Task: estimate the ML-r2SCAN+rVV10 result for glassy Zr-doped PbO (16 cation % Zr) (remark: a learned potential made the glass).
Answer: Young's modulus E 35.0 GPa

Task: estimate the ML-r2SCAN+rVV10 result for melt-quenched amorphous Hf$_{4}$P (remark: a learned potential made the glass).
Answer: Young's modulus E 126 GPa

Q: What does ML-DFT (r2SCAN) give for amorphous W84Zr16 (remark: a learned potential made the glass; the modulus is about 15% above a fully relaxed glass's)?
A: The Young's modulus E is 180 GPa.

Q: What does ML-r2SCAN+rVV10 give for glassy germanium-antimony-tellurium (44 at.% Ge, 27 at.% Sb and 29 at.% Te) (remark: a learned potential made the glass)?
A: The Young's modulus E is 36.7 GPa.

Q: What does ML-r2SCAN+rVV10 give for glassy Al$_{15.6}$Si$_{15.2}$Zr$_{6.3}$O$_{56}$N$_{6.9}$ (remark: a learned potential made the glass)?
A: The Young's modulus E is 118 GPa.

Q: What does ML-r2SCAN+rVV10 give for amorphous Hf70Ta15Y15 oxide (remark: a learned potential made the glass)?
A: The Young's modulus E is 138 GPa.

Task: estimate the ML-DFT (r2SCAN) result for glassy aluminum-boron-phosphorus (3 at.% Al, 32 at.% B and 65 at.% P) (remark: a learned potential made the glass; the modulus is about 15% above a fully relaxed glass's).
Answer: Young's modulus E 91 GPa

Q: What does ML-r2SCAN+rVV10 give for glassy Na-B-O (cation ratio Na:B = 58:42) (remark: a learned potential made the glass)?
A: The Young's modulus E is 38.9 GPa.

Q: What does ML-r2SCAN+rVV10 give for amorphous Ti63Ta28Zr9 oxide (remark: a learned potential made the glass)?
A: The Young's modulus E is 113 GPa.

Q: What does ML-r2SCAN+rVV10 give for glassy aluminum-tellurium (16 at.% Al and 84 at.% Te) (remark: a learned potential made the glass)?
A: The Young's modulus E is 20.7 GPa.

Task: estimate the ML-r2SCAN+rVV10 result for glassy Zr$_{32.5}$Al$_{8.1}$O$_{23.8}$N$_{35.6}$ (remark: a learned potential made the glass).
Answer: Young's modulus E 154 GPa

Q: What does ML-r2SCAN+rVV10 give for amorphous B82S11Al7 oxide (remark: a learned potential made the glass)?
A: The Young's modulus E is 34.5 GPa.

Task: estimate the ML-r2SCAN+rVV10 result for amorphous Y40Zr34Al16Hf10 oxynitride with 34% N (remark: a learned potential made the glass).
Answer: Young's modulus E 130 GPa

Task: estimate the ML-DFT (r2SCAN) result for glassy nickel-titanium-nitrogen (67 at.% Ni, 28 at.% Ti and 5 at.% N) (remark: a learned potential made the glass; the modulus is about 15% above a fully relaxed glass's).
Answer: Young's modulus E 130 GPa

Task: estimate the ML-r2SCAN+rVV10 result for glassy Si-Ca-W-O (cation ratio Si:Ca:W = 55:26:19) (remark: a learned potential made the glass).
Answer: Young's modulus E 54 GPa

Q: What does ML-DFT (r2SCAN) give for melt-quenched amorphous iron-zirconium-boron (51 at.% Fe, 18 at.% Zr and 31 at.% B) (remark: a learned potential made the glass; the modulus is about 15% above a fully relaxed glass's)?
A: The Young's modulus E is 167 GPa.

Q: What does ML-r2SCAN+rVV10 give for amorphous Ge67Zr33 oxide (remark: a learned potential made the glass)?
A: The Young's modulus E is 74 GPa.

Q: What does ML-r2SCAN+rVV10 give for glassy Al$_{21.8}$Hf$_{17.2}$O$_{48.8}$N$_{12.2}$ (remark: a learned potential made the glass)?
A: The Young's modulus E is 163 GPa.

Task: estimate the ML-DFT (r2SCAN) result for melt-quenched amorphous cobalt-tantalum-zirconium-tungsten (61 at.% Co, 18 at.% Ta, 12 at.% Zr and 9 at.% W) (remark: a learned potential made the glass; the modulus is about 15% above a fully relaxed glass's).
Answer: Young's modulus E 149 GPa

Task: estimate the ML-DFT (r2SCAN) result for melt-quenched amorphous cobalt-gallium-boron (89 at.% Co, 3 at.% Ga and 8 at.% B) (remark: a learned potential made the glass; the modulus is about 15% above a fully relaxed glass's).
Answer: Young's modulus E 155 GPa

Task: estimate the ML-r2SCAN+rVV10 result for glassy B-Zr-Nb-O (cation ratio B:Zr:Nb = 67:19:14) (remark: a learned potential made the glass).
Answer: Young's modulus E 57 GPa

Task: estimate the ML-r2SCAN+rVV10 result for glassy mercury-aluminum-sulfur (84 at.% Hg, 6 at.% Al and 10 at.% S) (remark: a learned potential made the glass).
Answer: Young's modulus E 33.0 GPa

Task: estimate the ML-r2SCAN+rVV10 result for glassy Hf-Ti-Nb-O (cation ratio Hf:Ti:Nb = 43:41:16) (remark: a learned potential made the glass).
Answer: Young's modulus E 125 GPa

Task: estimate the ML-r2SCAN+rVV10 result for amorphous La42Hf38Mg20 oxide (remark: a learned potential made the glass).
Answer: Young's modulus E 106 GPa

Task: estimate the ML-r2SCAN+rVV10 result for glassy Hf-Si-Al-O (cation ratio Hf:Si:Al = 39:36:25) (remark: a learned potential made the glass).
Answer: Young's modulus E 108 GPa

Task: estimate the ML-r2SCAN+rVV10 result for glassy B-Sn-Si-O (cation ratio B:Sn:Si = 63:28:9) (remark: a learned potential made the glass).
Answer: Young's modulus E 54 GPa

Task: estimate the ML-r2SCAN+rVV10 result for glassy Hf-Ba-O (cation ratio Hf:Ba = 64:36) (remark: a learned potential made the glass).
Answer: Young's modulus E 82 GPa

Q: What does ML-r2SCAN+rVV10 give for amorphous Zn44Sn35In11Ga10 oxide (remark: a learned potential made the glass)?
A: The Young's modulus E is 113 GPa.

Q: What does ML-r2SCAN+rVV10 give for glassy Hf-Zr-Al-O (cation ratio Hf:Zr:Al = 69:19:12) (remark: a learned potential made the glass)?
A: The Young's modulus E is 150 GPa.

Task: estimate the ML-r2SCAN+rVV10 result for amorphous Bi32Nb31K30Si7 oxide (remark: a learned potential made the glass).
Answer: Young's modulus E 39.9 GPa

Q: What does ML-DFT (r2SCAN) give for melt-quenched amorphous tungsten-barium-boron (54 at.% W, 15 at.% Ba and 31 at.% B) (remark: a learned potential made the glass; the modulus is about 15% above a fully relaxed glass's)?
A: The Young's modulus E is 98 GPa.

Q: What does ML-r2SCAN+rVV10 give for glassy silver-arsenic-antimony-selenium (20 at.% Ag, 15 at.% As, 18 at.% Sb and 47 at.% Se) (remark: a learned potential made the glass)?
A: The Young's modulus E is 26.4 GPa.